These calculated values have been blurred a little, so none is exact

Crystal  Case  Theory  Remark  Result
cubic Y2O3  N_O substitutional defect immediately neighbouring a vacant Y site  approximate HSE06  -  binding energy (attraction positive) for N_O(+2) + v_Y(-1) → N_O–v_Y(+1) 5.79 eV
bulk 2H-WSe2  one Re atom in place of a host W atom paired with a vacancy left by a missing W atom at nearest-neighbour distance  approximate HSE06  the donor level of Re_W is probably too deep  energy gain upon Re_W(+1) + v_W(-2) → Re_W–v_W(-1) 0.78 eV